# Estimates from a network trained on simulations for real and hypothetical materials (not first-principles results)

ML-r2SCAN meta-GGA run on YbPd4Sb2 in P42/mnm finished: reflectivity for light of wavelength 633 nm = 60.2 %
ML-r2SCAN meta-GGA run on TaMoNiBe3 in R3m finished: reflectivity for light of wavelength 633 nm = 57.2 %
ML-r2SCAN meta-GGA run on ScCu2Rh in Fm-3m finished: reflectivity for light of wavelength 633 nm = 52.6 %
ML-r2SCAN meta-GGA run on Pd4AgMo15 in P4/mmm finished: reflectivity for light of wavelength 633 nm = 65.5 %
ML-r2SCAN meta-GGA run on Zr7SiN8 in P42nm finished: reflectivity for light of wavelength 633 nm = 72.5 %
ML-r2SCAN meta-GGA run on Nb3Zn15Ag8Pd4 in R-3m finished: reflectivity for light of wavelength 633 nm = 61.3 %
ML-r2SCAN meta-GGA run on MoVW14 in Cmmm finished: reflectivity for light of wavelength 633 nm = 57.2 %
ML-r2SCAN meta-GGA run on CoCuAlIn in F-43m finished: reflectivity for light of wavelength 633 nm = 50.4 %
ML-r2SCAN meta-GGA run on SrCa2Nb3Pd12Au6 in R-3m finished: reflectivity for light of wavelength 633 nm = 57.7 %
ML-r2SCAN meta-GGA run on BaAu2GaSn in P4/nmm finished: reflectivity for light of wavelength 633 nm = 63.4 %
ML-r2SCAN meta-GGA run on VMn2Co3 in Pm finished: reflectivity for light of wavelength 633 nm = 58.6 %
ML-r2SCAN meta-GGA run on ZrNiSe in P42/mnm finished: reflectivity for light of wavelength 633 nm = 45.3 %